Within ML-r2SCAN, Na$_2$BePb$_2$O$_6$ [Ima2] is found to have a 11 component of the elastic stiffness tensor in Voigt notation of 171 GPa.
Within ML-r2SCAN, Y2RuPt [P4/mmm] is found to have a binding energy per atom relative to free atoms (SOC included) of 5.70 eV per atom.
Within ML-r2SCAN+U and PBEsol+U, CoGa$_4$B$_2$O$_{10}$ [P2$_1$/c] is found to have a reflectance in the transparent region below the gap of 0.109.
Ag2CdGeSSe3 [Cm] was studied in ML-r2SCAN+rVV10 and r2SCAN, where its binding energy of the hole polaron equals 15.1 meV.